Surrogate-model predictions

surrogate HSE06 predicts that the Ta–O complex (Ta$_{Al}$–O$_{N}$) in AlN has a binding energy of the complex (O$_{N}^{×}$ + Ta$_{Al}^{×}$ ⇌ (O$_{N}$–Ta$_{Al}$)$^{×}$, energy released on pairing) of 1.48 eV.
ML-HSE06 gives the Te–Ag complex (Te$_{Si}$–Ag$_{Si}$) in Si a binding energy of the complex (n-type limit, E$_F$ = E$_c$, energy released on pairing) of 2.13 eV.
ML-predicted HSE06 gives vanadium in an interstitial position neighboring substitutional P in C (space group Fd-3m) a binding energy of the complex (P$_{C}^{×}$ + vanadium$_{i}^{×}$ ⇌ (P$_{C}$–vanadium$_{i}$)$^{×}$, energy released on pairing) of 2.96 eV.
ML-estimated HSE06 gives the C–Ba complex (C$_{O}$–Ba$_{In}$) in bixbyite In$_2$O$_3$ (space group Ia-3) a binding energy of the complex (Ba$_{In}$′ + C$_{O}^{••••}$ ⇌ (Ba$_{In}$–C$_{O}$)$^{•••}$, energy released on pairing) of 1.99 eV.
ML-HSE06 predicts that the Cr–Be complex (Cr$_{i}$–Be$_{Si}$) in 3C-SiC has a binding energy of the complex (Be$_{Si}$′ + Cr$_{i}^{•}$ ⇌ (Be$_{Si}$–Cr$_{i}$)$^{×}$, energy released on pairing) of 3.19 eV.
surrogate HSE06 gives the Y–Lu complex (Y$_{Hf}$–Lu$_{Hf}$) in HfO$_2$ (space group Pca2$_1$) a binding energy of the complex (Lu$_{Hf}^{•}$ + Y$_{Hf}^{•}$ ⇌ (Lu$_{Hf}$–Y$_{Hf}$)$^{••}$, energy released on pairing) of 0.7 eV.
ML-predicted HSE06 predicts that the Cu–Cd complex (Cu$_{i}$–Cd$_{Al}$) in corundum (Al$_2$O$_3$) has a binding energy of the complex (E$_F$ = E$_v$ + E$_g$/2, energy released on pairing) of 0.69 eV.
ML-predicted HSE06 gives the Na–C complex (Na$_{i}$–C$_{O}$) in m-ZrO$_2$ a binding energy of the complex (C$_{O}^{•••}$ + Na$_{i}^{•}$ ⇌ (C$_{O}$–Na$_{i}$)$^{••••}$, energy released on pairing) of -0.39 eV.
estimated HSE06 predicts that the vacancy–Y complex (Vac$_{Ga}$–Y$_{Ga}$) in GaN has a binding energy of the complex (Y$_{Ga}^{×}$ + Vac$_{Ga}$′′ ⇌ (Y$_{Ga}$–Vac$_{Ga}$)′′, energy released on pairing) of 0.55 eV.
ML-estimated HSE06 predicts that the Si–Cl complex (Si$_{Ti}$–Cl$_{O}$) in anatase (TiO$_2$) has a binding energy of the complex (Cl$_{O}^{•••}$ + Si$_{Ti}^{×}$ ⇌ (Cl$_{O}$–Si$_{Ti}$)$^{•••}$, energy released on pairing) of 0.75 eV.
surrogate HSE06 predicts that the N–H complex (N$_{i}$–H$_{i}$) in Ge has a binding energy of the complex (n-type limit, E$_F$ = E$_c$, energy released on pairing) of 1.64 eV.